Machine-learning estimates, not calculations

| Compound | Functional | Remark | Ideal work of separation [J/m^2] |
|---|---|---|---|
| I4/mmm VNi3(001) on P-62m Yb3Si5(10-11) | ML-estimated r²SCAN+rVV10 | - | 3.32 |
| V(100) with a Ta3B2(110) overlayer | ML-estimated r²SCAN+rVV10 | - | 5.72 |
| P-31c Ti3O(10-10) on P63/mmc Ti3SiC2(0001) | ML-estimated r²SCAN+rVV10 | - | 3.85 |
| P6/mmm YCo5(11-21) on Fm-3m SrSe(100) | ML-estimated r²SCAN+rVV10 | this method failed a lab check: work of separation | 1.37 |
| SiO2(101) (I-42d) with an AlF3(10-11) overlayer | ML-estimated r²SCAN+rVV10 | - | 2.18 |
| HfTe3(001) with a RuB2(110) overlayer | ML-estimated r²SCAN+rVV10 | - | 1.04 |
| Ir(001) on NaTaO3(001) (orthorhombic perovskite type) | ML-estimated r²SCAN+rVV10 | this method failed a lab check: a work of adhesion's change between two substrates | 1.44 |
| hexagonal CdS(11-20) with a SiO2(110) (I-42d) overlayer | ML-estimated r²SCAN+rVV10 | - | 0.94 |
| I4/mcm Fe2B(001) on Cmmm Ta5B6(010) | ML-estimated r²SCAN+rVV10 | - | 7.18 |
| NdPt2(100) with an YMg(110) overlayer | ML-estimated r²SCAN+rVV10 | - | 3.05 |
| Fm-3m NiSi2(111) on Pn-3m SiC2N4(110) | ML-estimated r²SCAN+rVV10 | this method failed a lab check: work of separation | 0.58 |
| BAs(110) with a V2O5(001) overlayer | ML-estimated r²SCAN+rVV10 | - | 0.81 |